Calculated results with some random noise added

ZnGaInO4 (P2/m), Sn dopant on an In site adjacent to a vacancy on the O sublattice (Sn_In–V_O), an ordered alloy / approximate DFT-HSE06 / (3+/+) level's depth below the conduction band minimum 0.64 eV
cubic Sc2O3 (Ia-3), F on O's site next to interstitial H / approximate DFT-HSE06 / (2+/0) level's depth below the conduction band minimum 2.57 eV